Estimated by a model fitted to DFT

Compound & Method & Remark & Work of separation [J/m²] \\
\hline
PmPo(100) deposited on TaN(10-10) (P-6m2) & estimated r2SCAN+rVV10 & - & 1.5 \\
Ba3P2O8(0001) deposited on PrOI(001) & estimated r2SCAN+rVV10 & - & 0.2 \\
CoPt(001) deposited on Pd(111) & estimated r2SCAN+rVV10 & - & 4 \\
HfRu(111) deposited on SrPd2(100) & estimated r2SCAN+rVV10 & - & 3 \\
V-terminated V3Si(001) covered by Ta(110) & estimated r2SCAN+rVV10 & this method has passed no lab check, and failed one on pairs that react & 4.5 \\
Cu2GeTe3(010) deposited on Bi2Ru2O7(110) & estimated r2SCAN+rVV10 & - & 0.8 \\
LiPb(11-20) deposited on GaGeTe(0001) & estimated r2SCAN+rVV10 & this method failed a lab check: work of separation & 0.3 \\
TiAl(101) on PbF2(110) (fluorite structure) & estimated r2SCAN+rVV10 & this method failed a lab check: a work of adhesion's change between two substrates & 1.3 \\